# A fitted model's guesses for real and hypothetical materials

ML-r2SCAN gives tetragonal Sc3PdAg2 [#123] a Drude plasma energy ħΩ_p of 5.20 eV.
ML-r2SCAN gives SrCd [Cmcm] an incompressibility of 25.7 GPa.
ML-PBEsol gives ScCuAs2 [P4/nmm] an incompressibility of 105 GPa.
ML-r2SCAN predicts that the (0001) surface of FeAlGe2 [R-3m] has a surface energy per unit area of 0.77 J m-2.